Surrogate-model predictions (not simulated directly)

Crystal; Symmetry; Method; ΔHf (incl. SOC) [eV atom⁻¹]
ScNb9TeC6N2; R-3m; ML-r²SCAN; -0.8